Estimated by a model fitted to DFT

P63/mmc Os(10-10) on Fm-3m Al(110) was studied in ML-estimated r2SCAN+rVV10, where its work of separation equals 4.05 J/m².

FeAl6(001)/Ag(111) was studied in ML-estimated r2SCAN+rVV10, where its work of separation equals 2.17 J/m².

P63/mmc Na3Sb(0001) on Pnnm InS(010) was studied in ML-estimated r2SCAN+rVV10, where its work of separation equals 0.6 J/m².

Ta2Ni(101)/SiO2(001) (P4_12_12) was studied in ML-estimated r2SCAN+rVV10 (remark: this method failed a lab check: work of separation), where its work of separation equals 2.92 J/m².

Within ML-estimated r2SCAN+rVV10, VN(100)/ZrTe3(001) is found to have a work of separation of 0.76 J/m².

P63mc ZnO(11-20) on Cm AlGa3N4(010) [wurtzite (11-20)] was studied in ML-estimated r2SCAN+rVV10, where its work of separation equals 3.73 J/m².

Within ML-estimated r2SCAN+rVV10, HfB2(10-11)/PdAs2(110) is found to have a work of separation of 2.44 J/m².

P63/mmc Ru(10-10) on Im-3m Mo(111) was studied in ML-estimated r2SCAN+rVV10, where its work of separation equals 5.21 J/m².